Surrogate-model predictions

Task: estimate the surrogate HSE result for Ti at the Hf position neighboring a Cu interstitial defect in monoclinic hafnium oxide in P2_1/c, No. 14.
Answer: binding energy (positive if they attract) (Fermi level at the host's own trapped hole's level) 0.32 eV

Task: estimate the surrogate r²SCAN result for the Fe–vacancy pair moving on the In sublattice in bixbyite indium oxide (2- charge state).
Answer: migration barrier 2.13 eV

Q: What does ML-HSE give for migration of the Ru interstitial in zinc-blende ZnS (1+ charge state)?
A: The migration barrier is 0.79 eV.

Q: What does ML-estimated HSE give for a vacancy neighboring a Fe interstitial defect in cubic diamond (carbon)?
A: The binding energy (positive if they attract) (v_C(-1) + Fe_i(0) → v_C–Fe_i(-1)) is 7.22 eV.

Task: estimate the ML-estimated HSE result for an O-on-Zr antisite neighboring a Zr vacancy defect in monoclinic ordered Hf0.5Zr0.5O2 in Pc, No. 7 (long-range-ordered alloy) (remark: shallow levels aren't counted).
Answer: transition level above valence band (-5/-6) 3.79 eV

Q: What does ML-estimated HSE give for B on Si's site next to interstitial Li in beta-Si3N4 in P63/m?
A: The binding energy (positive if they attract) (Fermi level at the valence band's top) is 0.47 eV.

Q: What does ML-predicted r²SCAN give for Sb migration by the interstitial mechanism in WSe2 in P63/mmc (bulk 2H, charge -1)?
A: The migration barrier is 1.23 eV.

Task: estimate the ML-estimated HSE result for Ba at the B position neighboring a B vacancy defect in h-boron nitride in P6_3/mmc, No. 194.
Answer: binding energy (positive if they attract) (Ba_B(-1) + v_B(-2) → Ba_B–v_B(-3)) 1.56 eV

Task: estimate the estimated HSE result for As at the Zr position neighboring Si at the Zr position in monoclinic zirconia.
Answer: binding energy (positive if they attract) (As_Zr(-1) + Si_Zr(0) → As_Zr–Si_Zr(-1)) 0.51 eV

Task: estimate the ML-estimated HSE result for Zr migration by the interstitial mechanism in GaP in F-43m (zinc-blende, charge +4).
Answer: migration barrier 2.41 eV

Task: estimate the ML-predicted HSE result for B at the Ti position neighboring Li at the Ti position in anatase titanium dioxide in I4_1/amd, No. 141.
Answer: binding energy (positive if they attract) (Fermi level at mid-gap) 0.13 eV

Q: What does estimated HSE give for Na on Al's site next to interstitial Co in α-Al2O3 in R-3c?
A: The binding energy (positive if they attract) (Na_Al(0) + Co_i(+2) → Na_Al–Co_i(+2)) is 1.92 eV.